# Neural-network predictions for real and hypothetical materials

We ran ML-DFT (r2SCAN) on NiSbTe3 (R-3, rhombohedral) and found that its formation enthalpy is -0.10 eV per atom.